Values estimated by a neural network

ML-r2SCAN run on (101) Hg5ZnCa surface (P4/mmm) finished: workfunction = 3.72 eV